{"formula": "Ag2SiSeS2", "sg": "Imm2", "case": "at 300 K", "xc": "ML-r²SCAN", "heat capacity weighted anharmonic linewidth percent of frequency": 7.9}
{"formula": "BiAsNi₂S₆", "sg": "P2₁/m", "case": "at 300 K", "xc": "ML-r²SCAN", "heat capacity weighted anharmonic linewidth percent of frequency": 1.9}
{"formula": "AgAlSiSe₄", "sg": "I4̄", "case": "at 300 K", "xc": "ML-r2SCAN+rVV10", "heat capacity weighted anharmonic linewidth percent of frequency": 2.0}
{"formula": "Ba₂SrSc₂O₆", "sg": "I4/mmm", "case": "at 300 K", "xc": "ML-r²SCAN", "heat capacity weighted anharmonic linewidth percent of frequency": 2.9}
{"formula": "Fr₁₄CaAl₇Au₇F₄₄", "sg": "C2/m", "case": "at 300 K", "xc": "ML-r²SCAN", "heat capacity weighted anharmonic linewidth percent of frequency": 6.1}
{"formula": "Ca₂Y₉B₃O₂₄", "sg": "P3̄", "case": "at 300 K", "xc": "ML-r²SCAN", "heat capacity weighted anharmonic linewidth percent of frequency": 2.9}
{"formula": "K₂Na₂ZnP₂", "sg": "R3̄m", "case": "at 300 K", "xc": "ML-r²SCAN", "heat capacity weighted anharmonic linewidth percent of frequency": 3.3}
{"formula": "K₂Al₂HfS₆", "sg": "C2/m", "case": "at 300 K", "xc": "ML-r2SCAN+rVV10", "heat capacity weighted anharmonic linewidth percent of frequency": 2.8}
{"formula": "SbAlY2S6", "sg": "P21/m", "case": "at 300 K", "xc": "ML-r²SCAN", "heat capacity weighted anharmonic linewidth percent of frequency": 2.3}
{"formula": "AgCdAlTe₃", "sg": "Cm", "case": "at 300 K", "xc": "ML-r2SCAN+rVV10", "heat capacity weighted anharmonic linewidth percent of frequency": 3.3}
{"formula": "KTlSe₃", "sg": "P2₁/c", "case": "at 300 K", "xc": "ML-r²SCAN", "heat capacity weighted anharmonic linewidth percent of frequency": 6.7}
{"formula": "HfZrSe₂O₂", "sg": "Amm2", "case": "at 300 K", "xc": "ML-r2SCAN+U", "heat capacity weighted anharmonic linewidth percent of frequency": 1.7}